Calculated results with some random noise added

Crystal	System	Functional	Remark	Position of the +1/0 level above the VBM [eV]
m-HfO2	substitutional In on the Hf sublattice paired with substitutional Si on the Hf sublattice	approximate HSE06	the host may rearrange around In_Hf–Si_Hf(+1)	0.55